# Approximate values from a learned model for known or invented materials (not calculations)

| compound | space group | system | functional | remark | result |
|---|---|---|---|---|---|
| K2Na3B3 | P4mm | V(B)^0 center, boron chemical potential at its upper limit | ML-DFT-r2SCAN | - | E_f 1.5 eV |
| Lu2Y4SiS5 | Cmcm | (010) surface | ML-DFT-r2SCAN | - | E_vac − EF 2.5 eV |
| GaAl3O6 | R32 | V(O) center | ML-r2SCAN with HSE06 band edges | further charges may be stable | transition level ε(+1/0) measured from the VBM 3.8 eV |
| GeW7Si16O48 | C2 | - | ML-r2SCAN+U | - | K0 81 GPa |
| Ba2Na2Si4O11 | P4/nmm | (101) surface | ML-DFT-r2SCAN | - | E_surf 0.9 J/m2 |
| NaPb2NpO6 | P2_1/c | - | ML-DFT-r2SCAN | - | valence-band hole effective mass 2.1 m0 |
| amorphous Ge14S26Se60 | - | - | ML-DFT-r2SCAN | a learned potential made the glass | DC dielectric constant 6.7 |
| Os3W–a-HfO2 interface, with 2 O/nm² at the interface | - | - | ML-DFT-r2SCAN | a learned potential made the glass | work of separation W_sep without relaxation 2.5 J/m2 |
| OsIn31P32 | P-43m | - | ML-DFT-r2SCAN | - | shear modulus of elasticity 33 GPa |
| Ag3Mg2F7 | I4/mmm | F migration by the interstitial mechanism, charge: -1, path: the easiest | ML-r2SCAN on a learned potential's paths | - | Em 0.1 eV |
| ZrAgAuIn | F-43m | - | ML-r2SCAN+rVV10 | - | K0 131 GPa |
| Ca3Pt on amorphous SiO2 | - | - | ML-DFT-r2SCAN | a learned potential made the glass; this method failed a lab check | EWF 3.0 eV |